Rough figures, taken from calculations and perturbed at random.

Modelling the Pt host with I solute at T = 450 K with approximate r²SCAN, one finds that the intergranular segregation free energy is about -1.1 eV.
The approximate r²SCAN data give the intergranular segregation free energy for Ca in Ru at 600 K as -0.91 eV.
Approximate r²SCAN predicts the intergranular segregation free energy for the Co host with Li solute at T = 450 K to be 0.04 eV.
If you need the intergranular segregation free energy for the Ir host with O solute at T = 800 K, approximate r²SCAN gives -1.2 eV.
System: Tc in Ni at 650 K; functional: approximate r²SCAN; intergranular segregation free energy: about -0.29 eV.
The approximate r²SCAN number for the intergranular segregation free energy of Cl in Ta at 900 K is about -2.97 eV.
In the case of Ba in Au at 550 K, the intergranular segregation free energy from approximate r²SCAN is -1.75 eV.
In the approximate r²SCAN description of the Ag host with Nb solute at T = 450 K, the intergranular segregation free energy is about -0.07 eV.
The intergranular segregation free energy obtained with approximate r²SCAN for Tl-doped hcp-Co at 400 K is -0.5 eV.
In the case of the Mo host with Cl solute at T = 500 K, the intergranular segregation free energy from approximate r²SCAN is -2.28 eV.
We report the approximate r²SCAN intergranular segregation free energy for the Au host with Pb solute at T = 650 K as about -0.59 eV.
Density functional theory with approximate r²SCAN puts the intergranular segregation free energy for Pt in Ru at 900 K at about -0.57 eV.
The predicted intergranular segregation free energy for Au in Ni at 400 K, using approximate r²SCAN, is about -0.5 eV.
Estimated intergranular segregation free energy for the Pd host with La solute at T = 800 K (approximate r²SCAN): -0.82 eV.
